Estimates from a network trained on simulations for real and hypothetical materials (not calculations)

Calculations on CrSiPt₄ [No. 14] with ML-r2SCAN meta-GGA yield a second-order elastic constant C12 of 182 GPa.
Calculations on BaSrLu4O8 [P21/c] with ML-r2SCAN meta-GGA yield a second-order elastic constant C12 of 84 GPa.
With ML-r2SCAN meta-GGA, we obtain for YbCu₄Zn₈ [No. 139] a second-order elastic constant C12 of 56 GPa.
With ML-r2SCAN meta-GGA, we obtain for EuPdZn₂ [No. 63] a second-order elastic constant C12 of 45 GPa.
With ML-r2SCAN+U, we obtain for V₃Cr₇Cl₇O₈F₁₁ [No. 62] a second-order elastic constant C12 of 27 GPa.
Calculations on ordered Ga₀.₅Al₀.₅Sb [No. 160] with ML-r2SCAN+rVV10 yield a second-order elastic constant C12 of 37 GPa.
Calculations on Al₃Fe₂O₅F₅ [No. 8] with ML-r2SCAN+U and HSE06 yield a second-order elastic constant C12 of 96 GPa.
With ML-r2SCAN+rVV10, we obtain for MnSnSe₃ [No. 11] a second-order elastic constant C12 of 29 GPa.
With ML-r2SCAN meta-GGA, we obtain for PtScAl [No. 63] a second-order elastic constant C12 of 101 GPa.
With ML-r2SCAN meta-GGA, we obtain for La₂YScSb₄ [No. 10] a second-order elastic constant C12 of 32 GPa.
Calculations on Ga2MnSn [R-3m] with ML-r2SCAN meta-GGA yield a second-order elastic constant C12 of 38 GPa.
With ML-r2SCAN meta-GGA, we obtain for YZrCu₂Ga₂ [No. 164] a second-order elastic constant C12 of 69 GPa.
With ML-r2SCAN+U, we obtain for ZnTi₃Sn₂(PO₄)₆ [No. 1] a second-order elastic constant C12 of 19 GPa.
Calculations on TiZn₂Al [No. 123] with ML-r2SCAN meta-GGA yield a second-order elastic constant C12 of 76 GPa.
Calculations on InP7C7F17 [Im-3] with ML-r2SCAN+rVV10 and r2SCAN yield a second-order elastic constant C12 of 10 GPa.
With ML-r2SCAN+rVV10, we obtain for C₁₂H₁₄GaN₄O₄ [No. 43] a second-order elastic constant C12 of 12 GPa.